Estimates, from a fitted model

# ML-estimated volume per atom [Å³]; ML-estimated thermal conductivity [W/mK]; ML-estimated melting point [K]; ML-estimated bulk modulus B [GPa]
V3NiAs 13.33, 5.6, 1623, 170
SrFeSi2O6 11.96, 3.13, 1602, 110
AlH₈N₄Na 9.58, 2.33, 610, 25
Rh₃Te₈ 24.2, 9.5, 1263, 80
N₂V₄Yb 12.08, 11.3, 2147, 200
F₂O₃₂Rb₉Si₁₂Sm₃ 15.86, 1.26, 1505, 62
NdO₈SrW₂ 13.75, 2.48, 1753, 110
CaP2Pb2ClO9 14.55, 1.14, 1288, 60
B₂PdRu₃ 11.30, 18.1, 1761, 280
EuBi 34.8, 4.54, 1506, 41
Ho₂Tl (P6₃/mmc, No. 194) 27.0, 7.6, 1636, 60
AsCrEuO 17.39, 3.05, 1714, 76
Cr₄H₃O₃S₅ 13.72, 3.40, 1165, 53
Br₃C (P6₃/m, No. 176) 28.9, 1.53, 268, 8
I₂O₈Sr (P3̄m1, No. 164) 15.09, 1.70, 798, 43
Ag₂AlInO₄ 12.83, 5.4, 1717, 150
NbCSH₂Cl₃O₃ 18.03, 1.37, 457, 11
Cr₂O₁₂Se₃ 13.25, 5.1, 1115, 53
AlBrCl6 29.2, 1.07, 263, 7.0
Sc₀.₉₇Y₀.₀₃Rh₃ 14.90, 39.5, 1923, 190
As₄HoNaO₁₂ 13.34, 3.26, 1267, 73
H₈PtC₄Se₂I₂ 15.47, 1.63, 496, 12
Ce₁₂In₀.₇Si₀.₃Pt₇ 26.5, 0.87, 1455, 67
Ag₅ClSe₂ 21.3, 0.260, 962, 50